Crystal	Functional	Remark	Density [g cm⁻³]
amorphous Zr80S20 oxide	ML-r2SCAN+rVV10	a learned potential made the glass	4.89
amorphous Sb₀.₄Se₀.₂₄Ge₀.₂Te₀.₁₆	ML-r2SCAN+rVV10	a learned potential made the glass	5.54
amorphous Si₀.₅₆Ta₀.₂₄La₀.₂O₂.₀₂	ML-r2SCAN+rVV10	a learned potential made the glass	4.56
amorphous magnesium yttrium oxynitride (Y/(Mg+Y) = 0.44, N/(N+O) = 0.33)	ML-r2SCAN+rVV10	a learned potential made the glass	4.06
amorphous Si78Ge20Nb2 oxide	ML-r2SCAN+rVV10	a learned potential made the glass	2.54
amorphous Te₀.₈₅Ag₀.₁₅	ML-r2SCAN+rVV10	a learned potential made the glass	6.37
amorphous Si₀.₄₁Ba₀.₃₃Al₀.₂₆O₁.₅₄	ML-r2SCAN+rVV10	a learned potential made the glass	3.72
amorphous Ge7Te93	ML-r2SCAN+rVV10	a learned potential made the glass	5.66